These calculated values have been blurred a little, so none is exact.

For the N_O–V_Sc complex in C-type scandium oxide, approximate HSE06 gives the metastable (2−/−) CTL below the CBM as 2.04 eV.
Note on Cl on O's site next to Ge on Zr's site in monoclinic ZrO2 (P21/c): metastable (3+/4+) CTL below the CBM with approximate HSE06 is 4.54 eV.
Within approximate HSE06, the metastable (−/0) CTL below the CBM for N on O's site next to Si on Zr's site in monoclinic ZrO2 (P21/c) comes to about 3.84 eV.
What does approximate HSE06 give for the metastable (2+/3+) CTL below the CBM of the Sb_Sn–V_O complex in rutile tin dioxide? 1.7 eV.
The short answer is that the approximate HSE06 metastable (−/0) CTL below the CBM for the F_i–H_i complex in monoclinic zirconia (remark: F_i–H_i can rearrange into a lower defect) is about 0.6 eV.
The value we adopt for the approximate HSE06 metastable (0/+) CTL below the CBM of the C_N–Mg_Al complex in aluminum nitride is about 5.43 eV.
The short answer is that the approximate HSE06 metastable (+/2+) CTL below the CBM for the F_O–N_O complex in ordered Hf0.5Zr0.5O2 (Pc, monoclinic, modeled as an ordered alloy) is 3.82 eV.
Approximate HSE06 metastable (3−/2−) CTL below the CBM for Si on Hf's site next to a vacancy of Hf in HfZrO4 (Pc, an ordered alloy): about 3.33 eV.
In the case of the C_O–W_Hf complex in monoclinic hafnium oxide (remark: the host may rearrange around C_O–W_Hf(+4); C_O–W_Hf can rearrange into a lower defect), the metastable (3+/4+) CTL below the CBM from approximate HSE06 is 3.5 eV.
Checked the approximate HSE06 metastable (2+/3+) CTL below the CBM for the Mg_Zn–N_O complex in zinc oxide (remark: the host may rearrange around Mg_Zn–N_O(+3)) and got about 1.92 eV.
Within approximate HSE06, the metastable (+/2+) CTL below the CBM for F on O's site next to P on Si's site in ZrSiO4 (I41/amd) comes to about 2.55 eV.
